Values estimated by a neural network for real and hypothetical materials:

When rhombohedral AlSi8Ni6Pd [R-3m] is calculated with ML-DFT (r2SCAN), the lowest plasmon is 20.0 eV. We ran ML-DFT (r2SCAN) on tetragonal Au5Ag4MnN4 [I4/mmm] and found that its lowest plasmon is 11.1 eV. We ran ML-DFT (r2SCAN) on trigonal Tc4ZrSc [P-3m1] and found that its lowest plasmon is 10.7 eV. When tetragonal Al2Rh4MgSc [P4/mmm] is calculated with ML-DFT (r2SCAN), the lowest plasmon is 17.2 eV. We ran ML-DFT (r2SCAN) on Hf3Al4Si4 [Immm] and found that its lowest plasmon is 17.9 eV. We ran ML-DFT (r2SCAN) on tetragonal Rh4CaGe2 [P42/mnm] and found that its lowest plasmon is 16.0 eV. When tetragonal Ru2SrGe2B [P4/mmm] is calculated with ML-DFT (r2SCAN), the lowest plasmon is 15.9 eV. We ran ML-r²SCAN+rVV10 on HfNb3CoCu3S15 [C2/m] and found that its lowest plasmon is 20.9 eV. When Sc5Ge4Se [I4/mmm] is calculated with ML-r²SCAN+rVV10, the lowest plasmon is 16.8 eV. We ran ML-DFT (r2SCAN) on HfV3Pt2 [P4mm] and found that its lowest plasmon is 13.0 eV. We ran ML-DFT (r2SCAN) on cubic Zn4LaCa [F-43m] and found that its lowest plasmon is 11.9 eV. We ran ML-DFT (r2SCAN) on tetragonal FeCrYP2 [I-4m2] and found that its lowest plasmon is 18.9 eV. We ran ML-DFT (r2SCAN) on KPd6Cu6 [Immm] and found that its lowest plasmon is 6.8 eV. When triclinic Mo4Co2Ti5 [P-1] is calculated with ML-DFT (r2SCAN), the lowest plasmon is 11.9 eV. When orthorhombic ordered Ba0.5Ca0.5Ta [Cmcm] is calculated with ML-DFT (r2SCAN), the lowest plasmon is 9.8 eV. When Zr4MnNb4FeSi [C2/m] is calculated with ML-DFT (r2SCAN), the lowest plasmon is 18.4 eV. We ran ML-DFT (r2SCAN) on hexagonal InZnRh [P-62m] and found that its lowest plasmon is 13.1 eV. When orthorhombic TlY2P [Cmcm] is calculated with ML-DFT (r2SCAN), the lowest plasmon is 13.4 eV. When tetragonal Au4Sn2Al2HfCa [I-4m2] is calculated with ML-DFT (r2SCAN), the lowest plasmon is 13.1 eV. When monoclinic Hg2SnGeTe4 [P2/m] is calculated with ML-r²SCAN+rVV10, the lowest plasmon is 14.9 eV. We ran ML-DFT (r2SCAN) on hexagonal Sn3Ni2Sr2 [P-62m] and found that its lowest plasmon is 12.5 eV. When tetragonal BiSrBa2N [P4/mmm] is calculated with ML-r²SCAN+rVV10, the lowest plasmon is 7.0 eV. We ran ML-DFT (r2SCAN) on Zn9Ga2Ge [P4/mmm] and found that its lowest plasmon is 13.2 eV. When orthorhombic Mo14WNb [Pmmm] is calculated with ML-DFT (r2SCAN), the lowest plasmon is 11.0 eV. When orthorhombic AlGa2MnTa2Zr3 [Amm2] is calculated with ML-DFT (r2SCAN), the lowest plasmon is 17.4 eV. We ran ML-DFT (r2SCAN) on orthorhombic Ga6Ag5Sr3 [Immm] and found that its lowest plasmon is 11.4 eV. When orthorhombic Sc6Ge12Te13O3 [Cmmm] is calculated with ML-r²SCAN+rVV10, the lowest plasmon is 15.5 eV. We ran ML-DFT (r2SCAN) on orthorhombic AlY3Hf2 [Pmc21] and found that its lowest plasmon is 13.7 eV. We ran ML-DFT (r2SCAN) on Na8Ru [I4/mmm] and found that its lowest plasmon is 5.1 eV. We ran ML-DFT (r2SCAN) on monoclinic Rh5Ru2La4 [P2/m] and found that its lowest plasmon is 10.0 eV. We ran ML-DFT (r2SCAN) on cubic La7Ta [Fm-3m] and found that its lowest plasmon is 9.5 eV. When Ca2NiRhSi2 [P-4m2] is calculated with ML-DFT (r2SCAN), the lowest plasmon is 14.8 eV.